Surrogate-model predictions

- Fm-3m VN(100) on P63/mmc AlTi4N3(0001): estimated r2SCAN+rVV10 work of separation 4.19 J m⁻²
- monoclinic Nb6C5(11-1) on top of B2 PrCd(111): estimated r2SCAN+rVV10 work of separation 2.94 J m⁻²